Estimated by a model fitted to DFT

## alpha-alumina, In atom occupying an Al lattice site complexed with a Hf atom occupying an Al lattice site
surrogate HSE06 results
Eb (Hf_Al[-1] + In_Al[-2] ⇌ (Hf_Al-In_Al)[-3], positive means attraction): 1.05 eV

## AlN (aluminum nitride), interstitial Na atom complexed with a Li atom occupying an Al lattice site
ML-predicted HSE06 results
Eb (Li_Al[-2] + Na_i[+1] ⇌ (Li_Al-Na_i)[-1], positive means attraction): 1.94 eV

## β-Ga2O3 in C2/m, Ti on Ga's site next to W on Ga's site
ML-HSE06 results
Eb (Ti_Ga[0] + W_Ga[+1] ⇌ (Ti_Ga-W_Ga)[+1], positive means attraction): 0.01 eV

## 4H-silicon carbide, interstitial O atom complexed with an interstitial Ni atom
ML-predicted HSE06 results
remark: shallow levels aren't counted
(+1/0) thermodynamic transition level below the conduction band edge: 2.07 eV

## ZnO (zinc oxide), Y atom occupying a Zn lattice site complexed with an Ag atom occupying a Zn lattice site
estimated HSE06 results
remark: shallow levels aren't counted
(+1/0) thermodynamic transition level above the valence band edge: 0.73 eV

## CdTe (cadmium telluride), interstitial Co atom complexed with an In atom occupying a Cd lattice site
estimated HSE06 results
remark: shallow levels aren't counted
(+2/0) thermodynamic transition level above the valence band edge: 1.47 eV

## MgO in Fm-3m, F on O's site next to interstitial Fe
estimated HSE06 results
Eb (F_O[+1] + Fe_i[0] + e⁻ ⇌ (F_O-Fe_i)[0], positive means attraction): 0.56 eV

## orthorhombic HfO2 (hafnium oxide) in Pca21, Y atom occupying a Hf lattice site complexed with an Ag atom occupying a Hf lattice site
ML-estimated HSE06 results
Eb (Ag_Hf[-1] + Y_Hf[-1] ⇌ (Ag_Hf-Y_Hf)[-2], positive means attraction): 0.15 eV

## zinc-blende ZnSe in F-43m, B on Zn's site next to interstitial Li
estimated HSE06 results
Eb (B_Zn[+1] + Li_i[+1] ⇌ (B_Zn-Li_i)[+2], positive means attraction): -0.28 eV

## tetragonal strontium titanate, interstitial H atom complexed with a C atom occupying an O lattice site
surrogate HSE06 results
Eb (C_O[+6] + H_i[+1] ⇌ (C_O-H_i)[+7], positive means attraction): 0.12 eV

## monoclinic zirconia, Zr-on-O antisite complexed with an Y atom occupying a Zr lattice site
estimated HSE06 results
Eb (Y_Zr[-1] + Zr_O[+2] ⇌ (Y_Zr-Zr_O)[+1], positive means attraction): 0.87 eV

## rhombohedral lanthanum aluminate in R-3c, C atom occupying a La lattice site complexed with a B atom occupying an Al lattice site
ML-estimated HSE06 results
Eb (B_Al[0] + C_La[+1] ⇌ (B_Al-C_La)[+1], positive means attraction): 0.71 eV